Output of a DFT surrogate (not simulated directly)

Calculations on intermetallic CaRhPtAl5 (No. 44) with ML-r2SCAN yield an imaginary dielectric function ε2 (interband only) at 5 eV of 6.40. With ML-r2SCAN, we obtain for TiAl4Zn3In3CuRh4 (R3) an imaginary dielectric function ε2 (interband only) at 5 eV of 9.2. Calculations on intermetallic Ca6MgIn3 (No. 38) with ML-r2SCAN yield an imaginary dielectric function ε2 (interband only) at 5 eV of 3.71. Calculations on intermetallic Ba4TiBi (No. 15) with ML-r2SCAN yield an imaginary dielectric function ε2 (interband only) at 5 eV of 3.62. With ML-r2SCAN, we obtain for the gadolinium zinc silicide GdZn2Si2 (No. 129) an imaginary dielectric function ε2 (interband only) at 5 eV of 8.48. With ML-r2SCAN, we obtain for YRhMn2 (Cmcm) an imaginary dielectric function ε2 (interband only) at 5 eV of 6.94. Calculations on Ca2AuGe3Rh4 (No. 115) with ML-r2SCAN yield an imaginary dielectric function ε2 (interband only) at 5 eV of 5.57. With ML-r2SCAN, we obtain for intermetallic V3Co4 (No. 176) an imaginary dielectric function ε2 (interband only) at 5 eV of 8.5.